Surrogate-model predictions for known or invented materials (not simulated directly)

Zr6CsTe2 in I4/mmm, #139, neutral Cs vacancy defect, Cs-rich / ML-r2SCAN+rVV10 / E_f 1.51 eV